BaYO(BO3) (P-6m2, #187) by ML-DFT-HSE06 -> estimated band gap 5.0 eV